Machine-learning estimates for real and hypothetical materials (not calculations)

[an ML model of a learned potential] glassy aluminum scandium silicon oxide (Al0.68Sc0.2Si0.12O1.56): density = 3.02 g/cm³
[ML-HSE06] BaSi2O2N2 (space group Pbcn), Be substituting for Si (Be_Si) (remark: further charges may be stable): transition level above valence band (+1/0) = 0.63 eV